Surrogate-model predictions

crystal & theory & remark & work of separation [J/m²] \\
\hline
orthorhombic Cu$_3$Sn(100)/trigonal Mg$_3$Sb$_2$(0001) interface & ML-estimated r²SCAN+rVV10 & this method failed a lab check: work of separation & 1.1 \\
I4/mcm TiSb2(110) on Cmcm ZrSi(001) & ML-estimated r²SCAN+rVV10 & - & 2.1 \\
cubic ErAuSn(110)/hexagonal WSe$_2$(0001) interface & ML-estimated r²SCAN+rVV10 & - & 0.8 \\
hexagonal AlB$_2$(0001)/monoclinic InTaO$_4$(110) interface & ML-estimated r²SCAN+rVV10 & this method failed a lab check: work of separation & 1.7 \\
MoC(10$\bar{1}$0)–La(001) interface & ML-estimated r²SCAN+rVV10 & this method has passed no lab check, and failed one on pairs that react & 3.6 \\
cubic Laves phase LuIr$_2$(100)/A15 Nb$_3$Au(111) interface & ML-estimated r²SCAN+rVV10 & - & 4.9 \\
L12-ordered CuAu$_3$(100)/B2 ThTe(110) interface & ML-estimated r²SCAN+rVV10 & - & 2.3 \\
rhombohedral Bi(01$\bar{1}$5)/cubic LaH$_2$(110) interface & ML-estimated r²SCAN+rVV10 & - & 1.2 \\
Fe2P-type Pd$_2$Si(10$\bar{1}$0)/monoclinic SrSiO$_3$(10$\bar{1}$) interface & ML-estimated r²SCAN+rVV10 & this method failed a lab check: work of separation & 1 \\
Fd-3m HfMo2(111) on R-3m PtTe(0001) & ML-estimated r²SCAN+rVV10 & - & 2.6 \\
Ce(111) on InTaO4(−111) (wolframite structure) & ML-estimated r²SCAN+rVV10 & this method failed a lab check: a work of adhesion's change between two substrates & 2.7 \\
hexagonal AuSn(0001)/trigonal Sb$_2$Te(0001) interface & ML-estimated r²SCAN+rVV10 & - & 1.2 \\
tetragonal CuGaTe$_2$(110)/cubic Ag$_2$O(110) interface & ML-estimated r²SCAN+rVV10 & - & 0.9 \\
orthorhombic PbCl$_2$(100)/tetragonal K$_2$MgH$_4$(001) interface & ML-estimated r²SCAN+rVV10 & - & 0.2 \\
tetragonal Ba$_2$OTe(001)/rhombohedral MnTiO$_3$(10$\bar{1}$4) interface & ML-estimated r²SCAN+rVV10 & - & 0.6 \\
tetragonal Hf$_5$Te$_4$(100)/rhombohedral TlErS$_2$(0001) interface & ML-estimated r²SCAN+rVV10 & this method failed a lab check: work of separation & 0.5 \\